Estimated by a model fitted to DFT

According to ML-predicted r2SCAN+rVV10, a V(100)/Nb₄N₅(001) junction has an interface separation energy of 5.1 J m⁻².
At the ML-predicted r2SCAN+rVV10 level, a SrTl(111)/CdF₂(111) junction (remark: this method failed a lab check: work of separation) shows an interface separation energy of 1.29 J m⁻².
At the ML-predicted r2SCAN+rVV10 level, a CoAl(110)/Sr₂ZnN₂(001) junction (remark: this method failed a lab check: work of separation) shows an interface separation energy of 0.93 J m⁻².
At the ML-predicted r2SCAN+rVV10 level, a LaRu₂(111)/rhombohedral Al₂O₃(0001) junction (remark: this method failed a lab check: work of separation) shows an interface separation energy of 2.21 J m⁻².
According to ML-predicted r2SCAN+rVV10, a body-centered cubic W(111)/cubic CdSe(111)A junction (remark: this method failed a lab check: work of separation) has an interface separation energy of 2.26 J m⁻².
According to ML-predicted r2SCAN+rVV10, a Zr₂Ni(110)/SnTe(100) junction (remark: this method failed a lab check: work of separation) has an interface separation energy of 2.55 J m⁻².
According to ML-predicted r2SCAN+rVV10, P63/mmc Ti2AlC(0001) on P42/mnm RuO2(100) has an interface separation energy of 5.5 J m⁻².
At the ML-predicted r2SCAN+rVV10 level, an ErAs(100)/CsAu(110) junction (remark: this method failed a lab check: work of separation) shows an interface separation energy of 0.64 J m⁻².
According to ML-predicted r2SCAN+rVV10, a ZrTe₂(0001)/Rb₂HgO₂(001) junction (remark: this method failed a lab check: work of separation) has an interface separation energy of 0.26 J m⁻².
According to ML-predicted r2SCAN+rVV10, a Rh(111)/Gd₂BiO₂(101) junction has an interface separation energy of 2.27 J m⁻².
According to ML-predicted r2SCAN+rVV10, P63/mmc NiSb(0001) on P63/mmc Ti2GaC(0001) has an interface separation energy of 4.08 J m⁻².
At the ML-predicted r2SCAN+rVV10 level, Cmcm BaPdS2(010) on I41/a SrMoO4(101) shows an interface separation energy of 0.89 J m⁻².